Estimated by a model fitted to DFT

formula  method  remark  separation work [J/m2]
Fm-3m LiH(100) with a Pm-3m SrTl(111) overlayer  ML-predicted r2SCAN+rVV10  this method failed a lab check: work of separation  0.4
Fm-3m Co2MnSn(110) with an I41/amd Sn(110) overlayer  ML-predicted r2SCAN+rVV10  -  2.1